Predictions of a model fitted to DFT for real and hypothetical materials (not first-principles results)

| Compound | Functional | Remark | W_sep [J/m2] |
|---|---|---|---|
| Mo(110) on LaScO3(010) (orthorhombic perovskite structure) | ML-r2SCAN+rVV10 | this method failed a lab check | 1.81 |
| Cu₃Au(111)/YB₆(111) | ML-r2SCAN+rVV10 | this method failed a lab check | 1.94 |